# ML estimates (not calculations)

Al(100) on a ZnO(10-10) substrate
functional: ML-r2SCAN+rVV10 with HSE06 band edges
remark: this method failed a lab check
electron barrier: -0.2 eV

Ir(111) on a V2O5(001) substrate
functional: ML-r2SCAN+rVV10 with HSE06 band edges
remark: this method failed a lab check
electron barrier: 0.3 eV

AcH2(111) on a LuNiSb(100) substrate
functional: ML-r2SCAN+rVV10 with HSE06 band edges
remark: this method failed a lab check
electron barrier: 0.1 eV

Ti2AlN(0001) on a ZrS3(001) substrate
functional: ML-r2SCAN+rVV10 with HSE06 band edges
remark: this method failed a lab check
electron barrier: 0.0 eV

ThNi2(10-10) on a La2Zr2O7(110) substrate
functional: ML-r2SCAN+rVV10 with HSE06 band edges
remark: this method failed a lab check
electron barrier: 1.7 eV

I4/mmm Pt2Si(100) on Fd-3m Ag2MoO4(111)
functional: ML-r2SCAN+rVV10 with HSE06 band edges
remark: this method failed a lab check
electron barrier: 2.0 eV

Mg(10-11) on a NaH(100) substrate
functional: ML-r2SCAN+rVV10 with HSE06 band edges
remark: this method failed a lab check
electron barrier: 1.7 eV

CuTe(001) on a La2SiO5(010) substrate
functional: ML-r2SCAN+rVV10 with HSE06 band edges
remark: this method failed a lab check
electron barrier: 4.1 eV

LaBi(100) on a Cs2O(0001) substrate
functional: ML-r2SCAN+rVV10 with HSE06 band edges
remark: this method failed a lab check
electron barrier: 1.7 eV

Fd-3m LiZn(110) on Pnma MoO3(100)
functional: ML-r2SCAN+rVV10 with HSE06 band edges
remark: this method failed a lab check
electron barrier: 0.2 eV

I4/mmm TiAl3(112) on R-3m BaSiF6(11-20)
functional: ML-r2SCAN+rVV10 with HSE06 band edges
remark: this method failed a lab check
electron barrier: 3.3 eV

CuAl(11-2) on a cubic CdSe(110) substrate
functional: ML-r2SCAN+rVV10 with HSE06 band edges
remark: this method failed a lab check
electron barrier: -0.1 eV

LaCu2(0001) on a BaMoO4(001) substrate
functional: ML-r2SCAN+rVV10 with HSE06 band edges
remark: this method failed a lab check
electron barrier: 0.6 eV

Ru(10-11) on an YOF(0001) substrate
functional: ML-r2SCAN+rVV10 with HSE06 band edges
remark: this method failed a lab check
electron barrier: 3.1 eV

NiSi(111) on a CuAlS2(101) substrate
functional: ML-r2SCAN+rVV10 with HSE06 band edges
remark: this method failed a lab check
electron barrier: 1.8 eV

ZrSi2(021) on a BaBr2(100) substrate, coincidence cell 2
functional: ML-r2SCAN+rVV10 with HSE06 band edges
remark: this method failed a lab check
electron barrier: 2.2 eV